Machine-learning estimates, not calculations

Q: What does surrogate r2SCAN+rVV10 give for C(0001) (P63/mmc) on YOF(0001) (R-3m) (remark: this method failed a lab check: work of separation)?
A: The work of separation is 0.28 J/m².

Task: estimate the surrogate r2SCAN+rVV10 result for P42/mnm IrO2(110) on Fm-3m KBr(110) (remark: this method failed a lab check: work of separation).
Answer: work of separation 1.14 J/m²

Q: What does surrogate r2SCAN+rVV10 give for HfB12(100) (Fm-3m) on MgSc2S4(100) (Fd-3m) (remark: this method failed a lab check: work of separation)?
A: The work of separation is 1.38 J/m².

Q: What does surrogate r2SCAN+rVV10 give for Ar(111) (Fm-3m) on ZrO2(101) (P42/nmc)?
A: The work of separation is 0.19 J/m².